Calculated results with some random noise added

formula, case, method, remark, binding energy with pair and constituents neutral [eV]
monoclinic HfO2, 1NN complex of the S_O substitutional defect with Sr at a site normally held by Hf, approximate HSE06, the host may rearrange around Sr_Hf(0), 3.79